# Predictions of a model fitted to DFT for known or invented materials

1. Y12In3Ag9Ir2Os6 (P-6m2): ML-DFT-r2SCAN predicted energy band gap 0.00 eV
2. Ta₄PbC₃ (P6₃/mmc, #194): ML-DFT-r2SCAN predicted energy band gap 0.00 eV
3. Li₃Ca₂Tl₂Fe₂TeH₁₅ (P-1, #2): ML-DFT-r2SCAN predicted energy band gap 1.68 eV
4. MgIn₈Ga₂ (Cmmm, #65): ML-DFT-r2SCAN predicted energy band gap 0.00 eV
5. NbPdZn (Cmcm): ML-DFT-r2SCAN predicted energy band gap 0.00 eV
6. Hf₃Nb₃TeAsS₆ (P-62m, #189): ML-r2SCAN+rVV10 predicted energy band gap 0.00 eV
7. Sr₂Nb₂O₇ (P2₁/c, #14): ML-DFT-r2SCAN predicted energy band gap 3.31 eV
8. B₃Fe₄Sn (P4/mmm, #123): ML-DFT-r2SCAN predicted energy band gap 0.00 eV